Machine-learning estimates, not calculations

Compound & Case & Method & Remark & -1/-2 thermodynamic level below the CBM [eV] \\
\hline
monoclinic ZrO2 & complex of substitutional Ti on the Zr sublattice and interstitial Ni & ML-HSE06 & shallow levels aren't counted & 0.23 \\